Machine-learning estimates, not calculations

According to surrogate r2SCAN+rVV10, YB₆(110) on ZrOS(110) (remark: this method failed a lab check: work of separation) has an interfacial work of separation of 1.6 J/m2. At the surrogate r2SCAN+rVV10 level, Pm-3m MgAg(110) on Fm-3m ZrN(100) shows an interfacial work of separation of 1.56 J/m2.